Estimates for ideal, clean interfaces

Task: estimate the ML-r²SCAN+rVV10 result for Os(0001) in contact with YOF(0001) (remark: this method failed a lab check: a work of adhesion's change between two substrates).
Answer: work of separation 0.65 J/m²

Q: What does ML-r²SCAN+rVV10 give for MoC(10-10) [P-6m2]/Na(110) [Im-3m]?
A: The work of separation is 1.76 J/m².

Q: What does ML-r²SCAN+rVV10 give for ScRh3(111) [Pm-3m]/Ac(100) [Fm-3m]?
A: The work of separation is 3.09 J/m².

Q: What does ML-r²SCAN+rVV10 give for Pnma ZrPtGe(100) on Cmcm HfGe2(010)?
A: The work of separation is 3.69 J/m².

Q: What does ML-r²SCAN+rVV10 give for Mo2C(111) [Pbcn]/HoN(100) [Fm-3m] (remark: this method failed a lab check: work of separation)?
A: The work of separation is 2.82 J/m².

Task: estimate the ML-r²SCAN+rVV10 result for P4/nmm LaCuOS(001) on P4/nmm AgLaOS(102).
Answer: work of separation 1.47 J/m²

Q: What does ML-r²SCAN+rVV10 give for Zr3Te(110) [I-4]/Ba2MgWO6(110) [Fm-3m] (remark: this method failed a lab check: work of separation)?
A: The work of separation is 2.33 J/m².

Task: estimate the ML-r²SCAN+rVV10 result for Ga2Se3(010) [Cc]/CdCl2(0001) [R-3m].
Answer: work of separation 0.16 J/m²